Machine-learning estimates, not calculations

ML-predicted r2SCAN+rVV10 gives Pbcn FeAl3Si2(100) on P4/nmm NaMgAs(001) (remark: this method failed a lab check: work of separation) an ideal work of separation (W_sep) of 0.71 J m-2.
ML-predicted r2SCAN+rVV10 gives Pnnm CuSe2(101) on Im-3m Cr(100) an ideal work of separation (W_sep) of 3.28 J m-2.
ML-predicted r2SCAN+rVV10 predicts that TaRuSb(110) covered by PbCl2(100) has an ideal work of separation (W_sep) of 1.18 J m-2.
ML-predicted r2SCAN+rVV10 predicts that Ta4AlC3(0001) covered by MnPd(001) has an ideal work of separation (W_sep) of 4.59 J m-2.
ML-predicted r2SCAN+rVV10 gives PrHg(100) covered by ZrTe3(001) an ideal work of separation (W_sep) of 1.85 J m-2.
ML-predicted r2SCAN+rVV10 gives MgAl2O4(100) covered by RuAl(100) (remark: this method failed a lab check: work of separation) an ideal work of separation (W_sep) of 2.38 J m-2.
ML-predicted r2SCAN+rVV10 gives the CuAu(101)/BiOCl(001) (matlockite structure) interface (remark: this method failed a lab check: a work of adhesion's change between two substrates) a separation work of 0.43 J m-2.
ML-predicted r2SCAN+rVV10 predicts that NbAs(101) covered by MoSi2(101) has an ideal work of separation (W_sep) of 2.71 J m-2.
ML-predicted r2SCAN+rVV10 predicts that PbS(111) covered by TiSi2(001) [Fddd] (remark: this method failed a lab check: work of separation) has an ideal work of separation (W_sep) of 0.89 J m-2.
ML-predicted r2SCAN+rVV10 gives Zr3Si(100) covered by HfMo2(100) an ideal work of separation (W_sep) of 4.5 J m-2.
ML-predicted r2SCAN+rVV10 predicts that CrO2(110) covered by Mg(10-11) has an ideal work of separation (W_sep) of 3.39 J m-2.
ML-predicted r2SCAN+rVV10 gives Ni(111) on SrF2(110) (fluorite structure) (remark: this method failed a lab check: a work of adhesion's change between two substrates) a separation work of 0.53 J m-2.